* amorphous AlHoO3 on GaN: ML-r2SCAN with hybrid band edges (remark: a learned potential made the glass; this method failed a lab check; 4f levels left out) electron injection barrier 1.91 eV